# Estimates from a network trained on simulations for possibly hypothetical materials

ML-r²SCAN+rVV10 run on amorphous La57B24Y19 oxide (remark: a learned potential made the glass) finished: cation coordination number (mean) = 5.98
ML-r²SCAN+rVV10 run on amorphous Zn80P20 oxide (remark: a learned potential made the glass) finished: cation coordination number (mean) = 4.20